crystal  theory  interfacial energy σ [J m⁻²]
film of ZrRuSi on 4H-SiC (000-1)  ML-DFT (r2SCAN)  1.70
film of ZrGe2 on InGaAs2 (110)  ML-DFT (r2SCAN)  0.48
film of WC on CdSe (0001)  ML-DFT (r2SCAN)  1.96
film of TiB2 on AlN (0001)  ML-DFT (r2SCAN)  2.52